Approximate values: calculated results with some random noise added.

In the case of Mn_Ga or Mn_In at the In0.5Ga0.5As/InP(001) interface (1.43×10¹⁴ per cm²), the ΔE_seg (InP bulk → interface) from approximate DFT-r2SCAN is about -0.1 eV.
What does approximate r2SCAN+rVV10 with HSE06 band edges give for the conduction band offset ΔEc (positive if lower in the bottom layer) of a vertical YOI/GaSe heterostructure of monolayers? 0.6 eV.
For the (Li_Zn + Va_Ga) complex in monoclinic InGaZnO4 (P2/m, an ordered alloy) (remark: the host may rearrange around Li_Zn–v_Ga(-1); Li_Zn–v_Ga can rearrange into a lower defect; the host may rearrange around v_Ga(0); v_Ga can rearrange into a lower defect), approximate PBE0 gives the binding energy (Li_Zn⁻¹ + Va_Ga⁰ ⇌ (Li_Zn-Va_Ga)⁻¹, isolated defects minus complex) as 0.45 eV.
With exchange and correlation described by approximate DFT-HSE06, the binding energy (neutral defects, isolated defects minus complex) for the (Sr_La + Va_Al) complex in rhombohedral perovskite LaAlO3 (remark: the host may rearrange around Sr_La–v_Al(0)) is about 1.24 eV.
[approximate PBE0] The binding energy (Ti_Hf⁰ + Zr_Hf⁰ ⇌ (Ti_Hf-Zr_Hf)⁰, isolated defects minus complex) for the (Ti_Hf + Zr_Hf) complex in o-HfO2 (Pca21) is about 0.2 eV.
The conduction band offset ΔEc (positive if lower in Si) obtained with approximate DFT-r2SCAN for the interface between the Si0.75Ge0.25 film and the Si(001) substrate (remark: the alloy is an ordered stand-in) is about 0.03 eV.
We consider MgSi3 on amorphous HfO2 (remark: a learned potential made the glass; doubtful), for which the approximate r2SCAN with HSE06 band edges p-type SBH is 4.67 eV.
Checked the approximate r2SCAN with HSE06 band edges p-type SBH for Ni2Si/Si(100), with interfacial Ge (remark: this method failed its lab check) and got 0.32 eV.
Question: For a vertical YOI/PbFI heterostructure of monolayers, what is the conduction band offset ΔEc (positive if lower in the bottom layer) in approximate r2SCAN+rVV10 with HSE06 band edges? Answer: 1.4 eV.
At the approximate DFT-r2SCAN level, the ΔE relative to the closest pair (lowest found, q = -3, d = 4.47 Å) for the (Al_Zr + C_O) complex in monoclinic ZrO2 (P21/c) is 0.2 eV.
The approximate DFT-HSE06 relative energy (substituting for P in atomic layer 3 of In0.5Ga0.5P, vs. main interface site) for Sb in place of P at the interface of In0.5Al0.5P on In0.5Ga0.5P(001) (1.55×10¹⁴ per cm²) is about -0.01 eV.
Within the approximate DFT-r2SCAN approximation, the (0/−2) defect level above the top of the valence band for the (Va_Sn + H_i) complex in rutile SnO2 (remark: the host may rearrange around v_Sn–H_i(0); v_Sn–H_i can rearrange into a lower defect) takes the value 0.50 eV.
In the approximate DFT-r2SCAN description of Pb_Ge or Pb_Si at the Si0.5Ge0.5/Si(110) interface (1.19×10¹⁴ per cm²) (remark: the alloy is an ordered stand-in), the ΔE_seg (Si0.5Ge0.5 bulk → interface) is 0.03 eV.
Evaluating the valence band offset ΔEv (positive if lower in the second layer) for Al0.0625Ga0.9375As0.5625P0.4375/In0.25Ga0.75P on GaAs(001) with approximate HSE06 + spin-orbit coupling gives 0.42 eV.
Estimated binding energy (Va_O⁺¹ + Va_Si⁻⁴ ⇌ (Va_O-Va_Si)⁻³, isolated defects minus complex) for the (Va_O + Va_Si) complex in tetragonal ZrSiO4 (I41/amd) (remark: v_O–v_Si can rearrange into a lower defect; v_Si can rearrange into a lower defect) (approximate DFT-HSE06): 3.3 eV.
The short answer is that the approximate HSE06 + spin-orbit coupling valence band offset ΔEv (positive if lower in the second layer) for Al0.125Ga0.875Sb/CdSe on Al0.125Ga0.875Sb(110) is about 1.6 eV.
For Ta interstitial migration in rutile TiO2 (5+ charge state) (remark: r2SCAN's barrier changed by -0.34 eV from the smaller supercell to the larger, so it may not be converged in the cell's size; In r2SCAN another form that isn't compact lies up to 0.2 eV below the one that the barrier counts from), approximate DFT-r2SCAN gives the upper-bound estimate of the three-dimensional migration energy barrier as about 1.40 eV.
